{"formula": "BFe3Sb4", "sg": "C2/m, #12", "xc": "ML-G0W0 with spin-orbit coupling", "predicted energy band gap [eV]": 0.42}
{"formula": "rubidium magnesium hydride Rb2MgH4", "sg": "I4/mmm, #139", "xc": "ML-hybrid DFT (HSE06)", "predicted energy band gap [eV]": 4.30}
{"formula": "lanthanum samarium oxide LaSmO3", "sg": "R-3, #148", "xc": "ML-hybrid DFT (HSE06)", "remark": "4f levels left out", "predicted energy band gap [eV]": 5.55}
{"formula": "barium lanthanum arsenide Ba2La3As3", "sg": "P63/mcm, #193", "xc": "ML-hybrid DFT (HSE06)", "predicted energy band gap [eV]": 0.00}